Q: What does ML-r²SCAN give for La12Sc9Zn15Fe2Hg (space group I4mm)?
A: The predicted energy gap including spin-orbit interaction is 0.00 eV.

Q: What does ML-HSE give for ReAu2Br6 (space group Pnn2)?
A: The predicted energy gap including spin-orbit interaction is 1.89 eV.

Q: What does ML-r2SCAN+rVV10 give for BiAs3S6 (space group P21/m)?
A: The predicted energy gap including spin-orbit interaction is 0.83 eV.

Q: What does ML-HSE give for In2SeTe2 (space group Fddd)?
A: The predicted energy gap including spin-orbit interaction is 1.23 eV.

Task: estimate the ML-HSE result for GeTiS2Se2 (space group C2).
Answer: predicted energy gap including spin-orbit interaction 1.04 eV

Q: What does ML-HSE give for RbCs3Te2 (space group P-4m2)?
A: The predicted energy gap including spin-orbit interaction is 2.37 eV.

Q: What does ML-HSE give for ZnLaAsO (space group R-3m)?
A: The predicted energy gap including spin-orbit interaction is 1.47 eV.

Q: What does ML-HSE give for Te9Mo3W6C2N (space group Pmmn)?
A: The predicted energy gap including spin-orbit interaction is 0.04 eV.

Task: estimate the ML-r²SCAN result for CuCo2Zr3 (space group P4/mmm).
Answer: predicted energy gap including spin-orbit interaction 0.00 eV

Task: estimate the ML-r²SCAN result for Sn2Au3 (space group P4/mbm).
Answer: predicted energy gap including spin-orbit interaction 0.00 eV

Q: What does ML-r2SCAN+rVV10 give for BiCuLa2Te4 (space group Cmcm)?
A: The predicted energy gap including spin-orbit interaction is 0.34 eV.

Task: estimate the ML-r2SCANh result for Bi2CaO6 (space group P42/mnm).
Answer: predicted energy gap including spin-orbit interaction 0.87 eV

Task: estimate the ML-HSE result for SnSr7S8 (space group P4/mmm).
Answer: predicted energy gap including spin-orbit interaction 1.98 eV

Task: estimate the ML-HSE result for NaTiS5As (space group P21/c).
Answer: predicted energy gap including spin-orbit interaction 1.88 eV

Q: What does ML-HSE give for Rh4MgSb2 (space group P42/mnm)?
A: The predicted energy gap including spin-orbit interaction is 0.00 eV.

Task: estimate the ML-r²SCAN result for MoTaRhO7 (space group Cc).
Answer: predicted energy gap including spin-orbit interaction 0.66 eV

Task: estimate the ML-HSE result for Ge16H6O10Ti2 (space group I4122).
Answer: predicted energy gap including spin-orbit interaction 1.88 eV

Task: estimate the ML-HSE result for C10H16N2S4 (space group P21).
Answer: predicted energy gap including spin-orbit interaction 4.04 eV

Q: What does ML-HSE give for SbB2O2F5 (space group P1)?
A: The predicted energy gap including spin-orbit interaction is 6.22 eV.

Task: estimate the ML-HSE result for InMgK6Br7Cl4 (space group Pna21).
Answer: predicted energy gap including spin-orbit interaction 4.33 eV

Task: estimate the ML-HSE result for C11H9Cl2N3O5 (space group P-1).
Answer: predicted energy gap including spin-orbit interaction 3.20 eV

Q: What does ML-r2SCAN+rVV10 give for C7H8IO (space group P212121)?
A: The predicted energy gap including spin-orbit interaction is 3.28 eV.

Q: What does ML-r²SCAN give for Sn2Rh2Na (space group P21/m)?
A: The predicted energy gap including spin-orbit interaction is 0.00 eV.

Task: estimate the ML-r2SCAN+U result for MoNb2O7F (space group Cmmm).
Answer: predicted energy gap including spin-orbit interaction 0.49 eV

Q: What does ML-HSE give for OsPbO4 (space group P2/c)?
A: The predicted energy gap including spin-orbit interaction is 1.34 eV.

Task: estimate the ML-HSE result for Ge2O3 (space group R-3c).
Answer: predicted energy gap including spin-orbit interaction 3.89 eV

Q: What does ML-HSE give for LaAlN2 (space group P1)?
A: The predicted energy gap including spin-orbit interaction is 3.07 eV.

Task: estimate the ML-HSE result for CsLuTe2 (space group R-3m).
Answer: predicted energy gap including spin-orbit interaction 1.60 eV

Q: What does ML-HSE give for KAuH3 (space group P6/mmm)?
A: The predicted energy gap including spin-orbit interaction is 2.15 eV.

Q: What does ML-HSE give for RbFrSeO3 (space group P-3m1)?
A: The predicted energy gap including spin-orbit interaction is 5.52 eV.

Q: What does ML-HSE give for Ta4Bi5AgO18 (space group Pmc21)?
A: The predicted energy gap including spin-orbit interaction is 3.21 eV.

Task: estimate the ML-HSE result for TlCsRb2F4 (space group P2/m).
Answer: predicted energy gap including spin-orbit interaction 5.15 eV